Within ML-HSE06 with spin–orbit coupling, the Ga0.5In0.5As–Al0.3125Ga0.6875As0.0625Sb0.9375 heterointerface on a (001) GaSb substrate (remark: this method failed a lab check) is found to have a VBO (In0.5Ga0.5As − Al0.3125Ga0.6875As0.0625Sb0.9375) of -0.25 eV.

the InP0.25As0.75–Al0.4375Ga0.5625As0.4375Sb0.5625 heterointerface on a (001) InP substrate was studied in ML-HSE06 with spin–orbit coupling (remark: this method failed a lab check), where its VBO (InAs0.75P0.25 − Al0.4375Ga0.5625As0.4375Sb0.5625) equals -0.25 eV.

the gallium nitride–Zn0.625Mg0.375O heterointerface on a (0001) GaN substrate was studied in ML-HSE06 with spin–orbit coupling (remark: this method failed a lab check), where its VBO (GaN − Mg0.375Zn0.625O) equals 0.26 eV.

the GaSb0.8125As0.1875–gallium antimonide heterointerface on a (001) InP substrate was studied in ML-HSE06 with spin–orbit coupling (remark: this method failed a lab check), where its VBO (GaAs0.1875Sb0.8125 − GaSb) equals -0.15 eV.

Zn0.3125Cd0.6875Se/Hg0.25Mg0.75Se on Hg0.25Mg0.75Se(001) was studied in ML-HSE06 with spin–orbit coupling (remark: this method failed a lab check), where its VBO (Zn0.3125Cd0.6875Se − Hg0.25Mg0.75Se) equals 0.33 eV.

Within ML-HSE06 with spin–orbit coupling, the Zn0.875Mg0.125O–In0.375Al0.5625Ga0.0625N heterointerface on a (10−10) GaN substrate (remark: this method failed a lab check) is found to have a VBO (Mg0.125Zn0.875O − In0.375Al0.5625Ga0.0625N) of -0.07 eV.

the Ga0.8125In0.1875P–silicon heterointerface on a (110) Ge substrate was studied in ML-HSE06 with spin–orbit coupling (remark: this method failed a lab check), where its VBO (In0.1875Ga0.8125P − Si) equals -0.27 eV.

Within ML-HSE06 with spin–orbit coupling, the gallium nitride–In0.3125Al0.25Ga0.4375N heterointerface on a (0001) In0.125Ga0.875N substrate (remark: this method failed a lab check) is found to have a VBO (GaN − In0.3125Al0.25Ga0.4375N) of -0.06 eV.

Within ML-HSE06 with spin–orbit coupling, Mg0.125Zn0.875O/Al0.9375Ga0.0625N on ZnO(0001) (remark: this method failed a lab check) is found to have a VBO (Mg0.125Zn0.875O − Al0.9375Ga0.0625N) of 0.35 eV.

the zinc–AlP0.125As0.875 heterointerface on a (110) GaAs substrate was studied in ML-HSE06 with spin–orbit coupling (remark: this method failed a lab check), where its VBO (Zn − AlAs0.875P0.125) equals 0.26 eV.

the Ge0.28125Si0.71875–Al0.3125In0.6875P heterointerface on a (001) Si0.75Ge0.25 substrate was studied in ML-HSE06 with spin–orbit coupling (remark: this method failed a lab check), where its VBO (Si0.71875Ge0.28125 − In0.6875Al0.3125P) equals 0.30 eV.

the ZnTe0.625Se0.375–InP0.5625As0.4375 heterointerface on a (110) GaSb substrate was studied in ML-HSE06 with spin–orbit coupling (remark: this method failed a lab check), where its VBO (ZnSe0.375Te0.625 − InAs0.4375P0.5625) equals -0.10 eV.

the Ga0.75Al0.25Sb–GaSb0.9375As0.0625 heterointerface on a (001) InP substrate was studied in ML-HSE06 with spin–orbit coupling (remark: this method failed a lab check), where its VBO (Al0.25Ga0.75Sb − GaAs0.0625Sb0.9375) equals -0.06 eV.

Within ML-HSE06 with spin–orbit coupling, ZnSe0.4375Te0.5625/In0.9375Al0.0625As on GaSb(001) (remark: this method failed a lab check) is found to have a VBO (ZnSe0.4375Te0.5625 − In0.9375Al0.0625As) of -0.20 eV.

the In0.8125Al0.1875As0.8125Sb0.1875–Ga0.9375Al0.0625Sb heterointerface on a (110) GaSb substrate was studied in ML-HSE06 with spin–orbit coupling (remark: this method failed a lab check), where its VBO (In0.8125Al0.1875As0.8125Sb0.1875 − Al0.0625Ga0.9375Sb) equals -0.50 eV.

Within ML-HSE06 with spin–orbit coupling, MgS0.375Te0.625/Zn0.8125Cd0.1875Te on GaSb(001) (remark: this method failed a lab check) is found to have a VBO (MgS0.375Te0.625 − Zn0.8125Cd0.1875Te) of -0.85 eV.

the aluminum antimonide–Ga0.5625In0.4375Sb heterointerface on a (110) InAs substrate was studied in ML-HSE06 with spin–orbit coupling (remark: this method failed a lab check), where its VBO (AlSb − In0.4375Ga0.5625Sb) equals -0.60 eV.

GaAs0.75P0.25/ZnSe on AlP(110) was studied in ML-HSE06 with spin–orbit coupling (remark: this method failed a lab check), where its VBO (GaAs0.75P0.25 − ZnSe) equals 0.85 eV.

GaSb/Al0.625Ga0.375P0.0625Sb0.9375 on InP(001) was studied in ML-HSE06 with spin–orbit coupling (remark: this method failed a lab check), where its VBO (GaSb − Al0.625Ga0.375P0.0625Sb0.9375) equals 0.35 eV.

Within ML-HSE06 with spin–orbit coupling, the magnesium selenide–In0.1875Al0.8125As0.5625Sb0.4375 heterointerface on a (001) In0.625Al0.375As substrate (remark: this method failed a lab check) is found to have a VBO (MgSe − In0.1875Al0.8125As0.5625Sb0.4375) of -2.02 eV.

the Ga0.25In0.75N–Al0.125In0.875P heterointerface on a (001) InAs substrate was studied in ML-HSE06 with spin–orbit coupling (remark: this method failed a lab check), where its VBO (In0.75Ga0.25N − In0.875Al0.125P) equals 0.03 eV.

Within ML-HSE06 with spin–orbit coupling, Al0.6875Ga0.3125As0.4375Sb0.5625/InAs0.625P0.375 on In0.375Ga0.625As(001) (remark: this method failed a lab check) is found to have a VBO (Al0.6875Ga0.3125As0.4375Sb0.5625 − InAs0.625P0.375) of 0.26 eV.

Within ML-HSE06 with spin–orbit coupling, the Ge0.125Si0.875–Ge0.3125Si0.6875 heterointerface on a (001) Ge substrate (remark: this method failed a lab check) is found to have a VBO (Si0.875Ge0.125 − Si0.6875Ge0.3125) of -0.09 eV.

the Ga0.875Al0.125Sb–Al0.0625Ga0.9375As0.3125Sb0.6875 heterointerface on a (001) InAs substrate was studied in ML-HSE06 with spin–orbit coupling (remark: this method failed a lab check), where its VBO (Al0.125Ga0.875Sb − Al0.0625Ga0.9375As0.3125Sb0.6875) equals 0.04 eV.

Within ML-HSE06 with spin–orbit coupling, the aluminum arsenide–Ge0.96875Si0.03125 heterointerface on a (110) In0.125Al0.875As substrate (remark: this method failed a lab check) is found to have a VBO (AlAs − Si0.03125Ge0.96875) of -1.26 eV.

the Ga0.875In0.125As–In0.6875Ga0.3125As0.375P0.625 heterointerface on a (001) InP substrate was studied in ML-HSE06 with spin–orbit coupling (remark: this method failed a lab check), where its VBO (In0.125Ga0.875As − In0.6875Ga0.3125As0.375P0.625) equals 0.34 eV.

Within ML-HSE06 with spin–orbit coupling, the In0.375Al0.375Ga0.25P0.9375Sb0.0625–AlSb0.125As0.875 heterointerface on a (001) GaAs substrate (remark: this method failed a lab check) is found to have a VBO (In0.375Al0.375Ga0.25P0.9375Sb0.0625 − AlAs0.875Sb0.125) of -0.20 eV.

the magnesium sulfide–In0.75Al0.25As0.125P0.875 heterointerface on a (001) In0.625Al0.375As substrate was studied in ML-HSE06 with spin–orbit coupling (remark: this method failed a lab check), where its VBO (MgS − In0.75Al0.25As0.125P0.875) equals -1.82 eV.

Within ML-HSE06 with spin–orbit coupling, the magnesium telluride–MgTe0.625S0.375 heterointerface on a (001) GaSb substrate (remark: this method failed a lab check) is found to have a VBO (MgTe − MgS0.375Te0.625) of 0.18 eV.

Within ML-HSE06 with spin–orbit coupling, the indium phosphide–Al0.6875In0.3125As heterointerface on a (001) GaAs substrate (remark: this method failed a lab check) is found to have a VBO (InP − In0.3125Al0.6875As) of -0.07 eV.

the GaP0.125As0.875–GaP0.5625As0.4375 heterointerface on a (001) AlAs substrate was studied in ML-HSE06 with spin–orbit coupling (remark: this method failed a lab check), where its VBO (GaAs0.875P0.125 − GaAs0.4375P0.5625) equals 0.12 eV.

Within ML-HSE06 with spin–orbit coupling, the InP0.9375As0.0625–magnesium selenide heterointerface on a (001) InP substrate (remark: this method failed a lab check) is found to have a VBO (InAs0.0625P0.9375 − MgSe) of 1.39 eV.